Machine-learning estimates, not calculations

The (Y_Zr–N_i) defect complex in monoclinic ZrO2 in P2_1/c, monoclinic was studied in ML-HSE, where its pairing energy (> 0 is attractive) for (Y_Zr–N_i)•• formed from Y_Zr′ + N_i••• equals 0.96 eV.
Within ML-estimated HSE, the (Si_In–Ta_In) defect complex in bixbyite In2O3 in Ia-3, cubic is found to have a pairing energy (> 0 is attractive) for (Si_In–Ta_In)••• formed from Si_In• + Ta_In•• of -0.09 eV.
Within ML-estimated HSE, migration of the Si_Te–V_Te pair in cadmium telluride CdTe (charge state -2) is found to have a migration barrier of 1.76 eV.
The (Ag_Si–Sn_Si) defect complex in Si was studied in ML-estimated HSE, where its pairing energy (> 0 is attractive) for (Ag_Si–Sn_Si)′ formed from Ag_Si′ + Sn_Si× equals 0.31 eV.
The (Be_Ge–P_Ge) defect complex in Ge was studied in ML-HSE, where its pairing energy (> 0 is attractive) for neutral defects equals 1.49 eV.
Iron interstitial migration in Si2N2O in Cmc2_1, orthorhombic (orthorhombic, charge state +3) was studied in ML-estimated HSE, where its migration barrier equals 0.72 eV.
Within estimated HSE, the (Cd_Hf–Cr_i) defect complex in monoclinic HfO2 (remark: shallow levels aren't counted) is found to have an ε(3+/2+) − Ev of 0.12 eV.
Within ML-predicted HSE, the (Fe_i–O_i) defect complex in 3C-SiC in F-43m, cubic (remark: shallow levels aren't counted) is found to have an ε(+/0) − Ev of 2.01 eV.
Within ML-predicted HSE, the (As_Ga–K_Ga) defect complex in gallium nitride GaN is found to have a pairing energy (> 0 is attractive) for (As_Ga–K_Ga)•• formed from As_Ga•• + K_Ga× of 0.84 eV.
Within ML-predicted HSE, the silicon vacancy neighboring a vanadium interstitial defect in α-quartz SiO2 in P3_221, trigonal is found to have a pairing energy (> 0 is attractive) for EF at midgap of 5.83 eV.
The (As_N–C_N) defect complex in h-BN was studied in ML-predicted HSE (remark: shallow levels aren't counted), where its ε(0/-) − Ev equals 2.83 eV.
Within ML-predicted HSE, the (Be_Ga–La_Ga) defect complex in beta-Ga2O3 in C2/m, monoclinic is found to have a pairing energy (> 0 is attractive) for neutral defects of 0.61 eV.
Within surrogate r²SCAN, migration of the Sb_Sc–V_Sc pair in scandium oxide Sc2O3 in Ia-3, cubic (bixbyite, charge state -1) is found to have a migration barrier of 2.91 eV.
Within ML-predicted HSE, Zr migration by the interstitial mechanism in WSe2 in P63/mmc (bulk 2H, charge +1) is found to have a migration barrier of 1.83 eV.
Within estimated HSE, the (Li_Ti–N_i) defect complex in rutile TiO2 is found to have a pairing energy (> 0 is attractive) for (Li_Ti–N_i)′′ formed from Li_Ti′′′ + N_i• of 0.6 eV.
The (H_i–Mn_i) defect complex in aluminum nitride AlN was studied in estimated HSE, where its pairing energy (> 0 is attractive) for neutral defects equals 2.37 eV.